{"formula": "1L-WSSe (S side down)/Ta(111)", "xc": "ML-r²SCAN+rVV10 with HSE06 band edges", "remark": "this method failed a lab check", "Schottky barrier Φ_n [eV]": 0.69}
{"formula": "1L-Bi₂Se₃/Pd(111)", "xc": "ML-r²SCAN+rVV10 with HSE06 band edges", "remark": "this method failed a lab check", "Schottky barrier Φ_n [eV]": -0.49}
{"formula": "1L-BiOBr/Nb(110)", "xc": "ML-r²SCAN+rVV10 with HSE06 band edges", "remark": "this method failed a lab check", "Schottky barrier Φ_n [eV]": -0.67}
{"formula": "monolayer PdS2 on Mg(10-10)", "xc": "ML-r²SCAN+rVV10 with HSE06 band edges", "remark": "this method failed a lab check", "Schottky barrier Φ_n [eV]": 0.62}
{"formula": "1L-phosphorene/Hf(0001)", "xc": "ML-r²SCAN+rVV10 with HSE06 band edges", "remark": "this method failed a lab check", "Schottky barrier Φ_n [eV]": 0.79}
{"formula": "1L-InSe/ZrSiSe", "xc": "ML-r²SCAN+rVV10 with HSE06 band edges", "remark": "this method failed a lab check", "Schottky barrier Φ_n [eV]": 0.83}
{"formula": "1L-WSSe (S side down)/Ti₃C₂Cl₂", "xc": "ML-r²SCAN+rVV10 with HSE06 band edges", "remark": "this method failed a lab check", "Schottky barrier Φ_n [eV]": 0.62}
{"formula": "monolayer BiOI on NiTe2", "xc": "ML-r²SCAN+rVV10 with HSE06 band edges", "remark": "this method failed a lab check", "Schottky barrier Φ_n [eV]": -0.15}
{"formula": "monolayer SnS2 on TaS2", "xc": "ML-r²SCAN+rVV10 with HSE06 band edges", "remark": "this method failed a lab check", "Schottky barrier Φ_n [eV]": 1.11}
{"formula": "1L-Bi₂Te₃/Sn(100)", "xc": "ML-r²SCAN+rVV10 with HSE06 band edges", "remark": "this method failed a lab check", "Schottky barrier Φ_n [eV]": -0.65}
{"formula": "1L-PtS₂/Pd(100)", "xc": "ML-r²SCAN+rVV10 with HSE06 band edges", "remark": "this method failed a lab check", "Schottky barrier Φ_n [eV]": 1.23}
{"formula": "1L-α-In₂Se₃ (tetrahedral In down)/Nb(110)", "xc": "ML-r²SCAN+rVV10 with HSE06 band edges", "remark": "this method failed a lab check", "Schottky barrier Φ_n [eV]": 0.49}
{"formula": "1L-BiOCl/AuIn₂(111)", "xc": "ML-r²SCAN+rVV10 with HSE06 band edges", "remark": "this method failed a lab check", "Schottky barrier Φ_n [eV]": -0.29}
{"formula": "1L-PtS₂/Al(100)", "xc": "ML-r²SCAN+rVV10 with HSE06 band edges", "remark": "this method failed a lab check", "Schottky barrier Φ_n [eV]": 1.09}
{"formula": "1L-GaS/Fe(110)", "xc": "ML-r²SCAN+rVV10 with HSE06 band edges", "remark": "this method failed a lab check", "Schottky barrier Φ_n [eV]": 0.74}
{"formula": "1L-MoSi₂N₄/ZrN(100)", "xc": "ML-r²SCAN+rVV10 with HSE06 band edges", "remark": "this method failed a lab check", "Schottky barrier Φ_n [eV]": -0.14}